# A fitted model's guesses for real and hypothetical materials

We ran ML-r²SCAN on tetragonal MgV4 (space group I4/mmm, #139) and found that its wavelength (dip in reflectance) is 470 nm.

We ran ML-r²SCAN on tetragonal TiTaRu2 (space group P4/mmm, #123) and found that its wavelength (dip in reflectance) is 708 nm.

When tetragonal CoBi2 (space group I4/mmm, #139) is calculated with ML-r²SCAN+rVV10, the wavelength (dip in reflectance) is 512 nm.

We ran ML-r²SCAN on Ho2ReC2 (space group Pnma) and found that its wavelength (dip in reflectance) is 488 nm.

When orthorhombic MnCoIrSi (space group Pmmm, #47) is calculated with ML-r²SCAN, the wavelength (dip in reflectance) is 614 nm.

When tetragonal Ca5Pt4Ga (space group P4/mmm, #123) is calculated with ML-r²SCAN, the wavelength (dip in reflectance) is 463 nm.

When orthorhombic Co4Ir3Pd (space group Pmma, #51) is calculated with ML-r²SCAN, the wavelength (dip in reflectance) is 510 nm.

We ran ML-r²SCAN on orthorhombic MgHfCuC (space group Pmm2, #25) and found that its wavelength (dip in reflectance) is 496 nm.

We ran ML-r²SCAN on cubic Cu2NGa (space group Fm-3m, #225) and found that its wavelength (dip in reflectance) is 502 nm.

We ran ML-r²SCAN on cubic C3CoS4 (space group P-43m, #215) and found that its wavelength (dip in reflectance) is 541 nm.

When tetragonal Mn2Mg2PdIrAl2 (space group P-4m2, #115) is calculated with ML-r²SCAN, the wavelength (dip in reflectance) is 465 nm.

We ran ML-r²SCAN on tetragonal La2Ir3PtGe4 (space group P-4m2, #115) and found that its wavelength (dip in reflectance) is 471 nm.

We ran ML-r²SCAN on monoclinic LaLu2Sc2GaNi4 (space group Cm, #8) and found that its wavelength (dip in reflectance) is 500 nm.

We ran ML-r²SCAN on orthorhombic Sr2Zn3Sn (space group Fmmm, #69) and found that its wavelength (dip in reflectance) is 447 nm.

When monoclinic Rh2Ag5In3 (space group C2/m, #12) is calculated with ML-r²SCAN, the wavelength (dip in reflectance) is 490 nm.

We ran ML-r²SCAN on cubic MgTiPtSn (space group F-43m, #216) and found that its wavelength (dip in reflectance) is 538 nm.

We ran ML-r²SCAN+rVV10 on tetragonal ScAgSe (space group I4/mmm, #139) and found that its wavelength (dip in reflectance) is 488 nm.

We ran ML-r²SCAN on tetragonal LaRhGa (space group P4/nmm, #129) and found that its wavelength (dip in reflectance) is 539 nm.

We ran ML-r²SCAN on tetragonal Sr4Rh3Co (space group P4/mmm, #123) and found that its wavelength (dip in reflectance) is 460 nm.

We ran ML-r²SCAN on trigonal Ti4Be2C5 (space group P-3m1, #164) and found that its wavelength (dip in reflectance) is 488 nm.

When BaCa3Pd (space group Pm-3m) is calculated with ML-r²SCAN, the wavelength (dip in reflectance) is 460 nm.

We ran ML-r²SCAN on tetragonal Sr2PdAu3Ga4 (space group P-4m2, #115) and found that its wavelength (dip in reflectance) is 621 nm.

We ran ML-r²SCAN on NiZnAl4 (space group R-3m) and found that its wavelength (dip in reflectance) is 644 nm.

We ran ML-r²SCAN on tetragonal C2ZrRh4Ge (space group P4/mmm, #123) and found that its wavelength (dip in reflectance) is 573 nm.

When rhombohedral Sc12Ga4Pt11Au (space group R3, #146) is calculated with ML-r²SCAN, the wavelength (dip in reflectance) is 443 nm.

We ran ML-r²SCAN+rVV10 on monoclinic HgHfTe3 (space group P21/m, #11) and found that its wavelength (dip in reflectance) is 484 nm.

We ran ML-r²SCAN+rVV10 on tetragonal Zn5S4 (space group I4/m, #87) and found that its wavelength (dip in reflectance) is 581 nm.

We ran ML-r²SCAN on tetragonal BaPt2Al2 (space group I4/mmm, #139) and found that its wavelength (dip in reflectance) is 418 nm.

We ran ML-r²SCAN on cubic CaHfAl7Fe (space group Fm-3m, #225) and found that its wavelength (dip in reflectance) is 531 nm.

We ran ML-r²SCAN on tetragonal SrCeAgIn (space group I4/mmm, #139) and found that its wavelength (dip in reflectance) is 559 nm.

We ran ML-r²SCAN on LaTaRu (space group P4/nmm) and found that its wavelength (dip in reflectance) is 512 nm.

We ran ML-r²SCAN on monoclinic YAg3Al3 (space group P21/m, #11) and found that its wavelength (dip in reflectance) is 576 nm.